Machine-learning estimates, not calculations

HfZrO4 (Pc), nearest-neighbor pair of an extra, interstitial oxygen atom and strontium at a hafnium site, an ordered alloy | ML-estimated HSE06 | energy gain upon Sr_Hf(0) + O_i(0) → Sr_Hf–O_i(0) 1.46 eV
zinc-blende CdTe, Bi interstitial with charge -1 | estimated r2SCAN | migration barrier 0.93 eV
SiC (P63mc), vacancy-mediated Mg_C (V_C partner) [-2], 4H | ML-r2SCAN | migration barrier 4.47 eV
C-type Sc2O3, V_Sc vacancy beside a Mo atom occupying a Sc site | ML-HSE06 | complex binding energy with E_F at mid-gap 1.64 eV